# Surrogate-model predictions for possibly hypothetical materials

crystal	symmetry	method	remark	result
Pm-3m NdZn(100) on Fm-3m NiO(100)	-	ML-r²SCAN+rVV10	this method failed a lab check	ideal work of separation (W_sep) 2.43 J/m²
MgZn3Se4	P-43m	ML-r²SCAN+rVV10, quasi-harmonic to first order	-	direction-averaged linear expansion coefficient αL(300 K) computed with the r2SCAN functional 6.9 ppm/K